Output of a DFT surrogate for materials that may not exist:

ML-r2SCAN run on TbHf2Zn6 (P6/mmm) finished: resistivity times mean free path along best axis = 9.2 ×10⁻¹⁶ Ω m²
ML-r2SCAN run on Ca5MgIn6 (Immm) finished: resistivity times mean free path along best axis = 16.0 ×10⁻¹⁶ Ω m²
ML-r2SCAN run on SrRhPbGa₂ (P4/nmm, tetragonal) finished: resistivity times mean free path along best axis = 12.5 ×10⁻¹⁶ Ω m²
ML-r2SCAN run on RhW3Cu4 (I4/mmm) finished: resistivity times mean free path along best axis = 8.8 ×10⁻¹⁶ Ω m²
ML-r2SCAN+rVV10 run on BiSn₂Te₃ (Immm, orthorhombic) finished: resistivity times mean free path along best axis = 15.1 ×10⁻¹⁶ Ω m²
ML-r2SCAN run on La₂Cu (I4/mmm, tetragonal) finished: resistivity times mean free path along best axis = 11.8 ×10⁻¹⁶ Ω m²
ML-r2SCAN run on La3BMoCl3 (P21/m) finished: resistivity times mean free path along best axis = 27.2 ×10⁻¹⁶ Ω m²
ML-r2SCAN run on Dy₃Cu₂In₇ (R-3m, rhombohedral) finished: resistivity times mean free path along best axis = 19.1 ×10⁻¹⁶ Ω m²
ML-r2SCAN run on ScNiZnAl₂ (P4/nmm, tetragonal) finished: resistivity times mean free path along best axis = 10.0 ×10⁻¹⁶ Ω m²
ML-r2SCAN run on Ir₂P₃ (C2/m, monoclinic) finished: resistivity times mean free path along best axis = 16.2 ×10⁻¹⁶ Ω m²
ML-r2SCAN run on YMg₃Ni₈ (R3m, rhombohedral) finished: resistivity times mean free path along best axis = 11.6 ×10⁻¹⁶ Ω m²
ML-r2SCAN run on Sr₃Ag₄Ge₄ (Immm, orthorhombic) finished: resistivity times mean free path along best axis = 15.4 ×10⁻¹⁶ Ω m²
ML-r2SCAN run on La₃Y₃Mg₂ZrAl₉ (P4/mmm, tetragonal) finished: resistivity times mean free path along best axis = 24.3 ×10⁻¹⁶ Ω m²
ML-r2SCAN run on Ge₃NiAg₄ (I4/mmm, tetragonal) finished: resistivity times mean free path along best axis = 9.1 ×10⁻¹⁶ Ω m²
ML-r2SCAN run on Zr₅Mn₄Ni (P4/mmm, tetragonal) finished: resistivity times mean free path along best axis = 12.0 ×10⁻¹⁶ Ω m²
ML-r2SCAN run on Ba3SrCd4Ge4 (Cmme) finished: resistivity times mean free path along best axis = 82 ×10⁻¹⁶ Ω m²
ML-r2SCAN run on Ba₂Co₂In (C2/c, monoclinic) finished: resistivity times mean free path along best axis = 30.7 ×10⁻¹⁶ Ω m²
ML-r2SCAN run on PdCaGe₄ (Immm, orthorhombic) finished: resistivity times mean free path along best axis = 12.9 ×10⁻¹⁶ Ω m²
ML-r2SCAN run on La2CuPd3Si4 (P-4m2) finished: resistivity times mean free path along best axis = 11.2 ×10⁻¹⁶ Ω m²
ML-r2SCAN run on Zr₂₀PtBi₁₁ (Pbam, orthorhombic) finished: resistivity times mean free path along best axis = 18.4 ×10⁻¹⁶ Ω m²
ML-r2SCAN run on Pr₂GaTe (Cmcm, orthorhombic) finished: resistivity times mean free path along best axis = 20.8 ×10⁻¹⁶ Ω m²
ML-r2SCAN run on Ti3MnC2P2 (P3m1) finished: resistivity times mean free path along best axis = 19.6 ×10⁻¹⁶ Ω m²
ML-r2SCAN run on NaNi₂SbAs₂ (P6₃/mmc, hexagonal) finished: resistivity times mean free path along best axis = 13.7 ×10⁻¹⁶ Ω m²
ML-r2SCAN run on PrMo6S8 (R-3) finished: resistivity times mean free path along best axis = 29.3 ×10⁻¹⁶ Ω m²